## In0.125Al0.4375Ga0.4375As/AlAs on InP(001)
ML-HSE06 + SOC results
remark: this method failed a lab check
ΔEc (AlAs relative to In0.125Al0.4375Ga0.4375As): 0.03 eV

## Sb3O4I in P2/c, (110) surface, from the bulk band edges
ML-r²SCAN results
VBM depth below vacuum: 5.87 eV

## Ge3RuO8 in P2/m
ML-r2SCAN+U results
formation enthalpy: -1.72 eV/atom

## MoNi2Ir(201) slab in Pnma
an ML model of the study of adsorption in HSE06+D4 (starting from r2SCAN+rVV10's structures) results
E_ads of CO (HSE06+D4): -2.24 eV

## orthorhombic SrF2, Cl substitutional on F (Cl_F), in the growth that favours it most
ML-r2SCAN with HSE06 band edges results
remark: further charges may be stable
defect formation energy with EF halfway between the VBM and CBM: 1.09 eV

## Th10MgFe3Sn6B2 in P6_3/mcm
ML-r²SCAN results
orientation-averaged linear expansion coefficient α(300 K): 9.6 ×10⁻⁶ K⁻¹

## monazite-type LaPO4(001) covered by Ag(001)
ML-r2SCAN+rVV10 with HSE06 band edges results
electron injection barrier: 3.07 eV

## c-BN(001)–In interface
ML-r2SCAN with HSE06 band edges results
remark: this method failed a lab check
electron injection barrier: 3.19 eV

## MnInAlTe3Se in P1
ML-r2SCAN+rVV10 results
bulk modulus: 31.7 GPa

## melt-quenched amorphous Fe20N17H63 (at.%, density 1.892 g/cm³)
ML-r2SCAN+rVV10 results
remark: a learned potential made the glass
energy of formation: -0.12 eV/atom

## Ca4HgO5 in P31m
ML-r2SCAN+rVV10 results
predicted bandgap: 1.43 eV

## amorphous Si92Al8 oxynitride with 37% N
ML-r²SCAN results
remark: a learned potential made the glass
static relative permittivity: 5.76

## SrZrO3/AgNbO3 interface, coherently strained to (001)-oriented BiYO3
an ML model of a dielectric-dependent hybrid + SOC results
remark: this method failed a lab check
ΔEc (AgNbO3 relative to SrZrO3): -2.49 eV

## Li8Ru2Rh5O14 in P-3m1
ML-r²SCAN results
bulk modulus: 139 GPa

## Mn2InAg(0001) slab in P6_3/mmc
ML-RPBE results
E_ads(H) from RPBE: -0.22 eV

## CdZnSb2 in Pca2_1, Cd-on-Zn antisite defect (Cd_Zn)
ML-HSE results
remark: further charges may be stable
donor level (+1/0) above Ev: 0.01 eV

## Ti5Nb2Mo5 in C2/m
ML-r²SCAN results
unscreened plasma frequency: 3.76 eV

## Si4B12O13 in P-3m1, (01-12) surface, from the bulk band edges
ML-HSE results
VBM depth below vacuum: 6.07 eV

## Ti2O(PO4)2 in C2/m
ML-r²SCAN results
hole mass: 4.1 m₀

## β-Ga1.25Al0.75O3/β-Ga0.5Al1.5O3 interface, coherently strained to (010)-oriented β-Al0.25Ga1.75O3
an ML model of a dielectric-dependent hybrid + SOC results
remark: this method failed a lab check
ΔEv (β-Al0.75Ga1.25O3 relative to β-Al1.5Ga0.5O3): 0.15 eV

## Pt(111) contact on BiGaO3(100)
ML-r2SCAN+rVV10 with HSE06 band edges results
remark: this method failed a lab check
electron injection barrier: 1.12 eV

## Ta3Ti4AlIn5Co3 in P4/m
ML-r²SCAN results
unscreened plasma frequency: 1.86 eV

## NiPt3Al2 in P6/mmm
ML-r²SCAN results
unscreened plasma frequency: 4.78 eV

## CaGe7N10 in Pc, Sn substitutional on Ca (Sn_Ca), in the growth that favours it most
ML-r2SCAN with HSE06 band edges results
remark: further charges may be stable
defect formation energy with EF halfway between the VBM and CBM: 0.99 eV

## V3Al/amorphous HfO2, with 4.5 interfacial O atoms per nm²
ML-r²SCAN results
remark: a learned potential made the glass
ideal work of separation with unrelaxed surfaces: 3.01 J m⁻²

## amorphous As11Sb51Te38
ML-r2SCAN+rVV10 results
remark: a learned potential made the glass
energy of formation: 0.06 eV/atom

## HfNb2Re2Tc2Mo15 in I4/mmm
ML-r²SCAN results
predicted bandgap: 0.00 eV

## melt-quenched amorphous (La2O3)0.342(SiO2)0.362(ZnO)0.295
ML-r2SCAN with HSE06's shift results
remark: a learned potential made the glass; this method failed a lab check
predicted optical band gap (Tauc): 5.22 eV

## SrMg6Al2 in R-3m
ML-r2SCAN+rVV10 results
formation enthalpy: -0.05 eV/atom

## film of PbTi3O7(001) on Tl2PtCl6(111)
ML-r2SCAN+rVV10 with HSE06 band edges results
ΔEv (PbTi3O7 relative to Tl2PtCl6): 0.72 eV

## Pd(100) contact on Y3Al5O12(100)
ML-r2SCAN+rVV10 with HSE06 band edges results
remark: this method failed a lab check
electron injection barrier: 2.93 eV

## pseudobrookite-type Ta3N5(110) covered by Ir(111)
ML-r2SCAN+rVV10 with HSE06 band edges results
electron injection barrier: 0.78 eV